Machine-learning estimates, not calculations

compound & theory & work of separation [J/m²] \\
\hline
NbPd$_{3}$(112)/Zr$_{2}$Ni(101) & estimated r²SCAN+rVV10 & 3.89 \\
HfC(100)/Mo(110) & estimated r²SCAN+rVV10 & 3.55 \\